All values below are estimates from a machine-learned model of what the named method would give, not calculations or measurements. Some random noise has been added.

For reference, the ML-predicted HSE06 neutral binding energy (referenced to the two isolated neutral defects, positive if pairing is favoured) for the 1NN complex of the Cr-on-Si substitution with a single Ru atom replacing Ge in SiGe, ordered as zinc blende (the real alloy is random) is about 1.31 eV.
For the nearest-neighbour pair of Ni substituting for Si and an interstitial Pd atom in SiGe, ordered as zinc blende (the real alloy is random) (remark: all defects neutral), the pairwise binding energy expected from ML-predicted HSE06 is 1.4 eV.
For the defect-pair binding energy (all species neutral, positive for attraction) for SiGe, ordered as zinc blende (the real alloy is random) containing interstitial S and Mn on the Ge sublattice as nearest neighbours, the ML-predicted HSE06 value is 2.0 eV.
For the neutral-interstitial binding energy for the Cr_i defect trapped by a complex of one vacancy and two C on adjoining lattice sites in germanium, the ML-predicted HSE06 value is 4.3 eV.
The entry for the complex formed when an interstitial Co atom joins the B4V complex in germanium (remark: all defects neutral) records the ML-predicted HSE06 interstitial trapping energy as 2.1 eV.
We report the ML-predicted HSE06 stepwise interstitial binding energy for interstitial Na attached to the B3V cluster in Si (Fd-3m) (remark: all defects neutral) as 3.8 eV.
What does ML-predicted HSE06 give for the pair stabilization energy (energy saved by combining two neutral defects into a neutral complex) of a single Na atom replacing Ge with Fe occupying one Si site as its nearest neighbour in SiGe (F-43m)? 1.35 eV.
The ML-predicted HSE06 functional places the interstitial trapping energy (energy before capture minus energy after, neutral charge states throughout) for an interstitial Al atom attached to a cluster of four B substituted next to a vacancy in silicon at 4.9 eV.
Turning to a single Cu interstitial next to Mn occupying one Si site in SiGe, ordered as zinc blende (the real alloy is random), the ML-predicted HSE06 pair stabilization energy (energy saved by combining two neutral defects into a neutral complex) amounts to about 1.67 eV.
The entry for P at a site normally held by Si and a single Br atom replacing Si in adjacent positions in the SiGe, ordered as zinc blende (the real alloy is random) lattice records the ML-predicted HSE06 defect-pair binding energy (all species neutral, positive for attraction) as 0.7 eV.
In the ML-predicted HSE06 description of As on a host lattice site and the P-on-Ge substitution in adjacent positions in the germanium lattice, the binding energy (neutral pair relative to its separate neutral parts, positive if bound) is 0.11 eV.
The ML-predicted HSE06 functional places the binding energy (energy released when two neutral defects form a neutral pair) for a single Mn interstitial directly beside Sn on the Ge sublattice in SiGe, ordered as zinc blende (the real alloy is random) at about 0.40 eV.
When vanadium on a host lattice site with substitutional Ga on the Ge site as its nearest neighbour in germanium is treated with ML-predicted HSE06, the binding energy (energy released when two neutral defects form a neutral pair) is 0.71 eV.
As for interstitial Cr added to the vacancy-centred Sn4V cluster in Ge (Fd-3m), the trap binding energy (last interstitial only, all species neutral, positive if trapped) with ML-predicted HSE06 comes out at about 1.9 eV.
The ML-predicted HSE06 value of the pair binding energy (neutral charge states, negative if unbound) for interstitial Cu in the first coordination shell of Ga substituting for Si in SiGe, ordered as zinc blende (the real alloy is random) is 1.5 eV.
What does ML-predicted HSE06 give for the pairing energy (isolated neutral defects minus neutral pair, positive if bound) of Pd on the Si sublattice next to an interstitial Au atom in SiGe, ordered as zinc blende (the real alloy is random)? 1.6 eV.
ML-predicted HSE06 | a vacancy whose nearest neighbours include two Sn and one Si in Ge (Fd-3m) | overall cluster binding energy (all species neutral, positive when more stable than the fully separated parts) | 0.99 eV
Entry for the Be_Si substitutional defect with W at an interstitial site as its nearest neighbour in Si (Fd-3m): ML-predicted HSE06 binding energy (cost of moving the two defects far apart, all species neutral) = 2.4 eV.
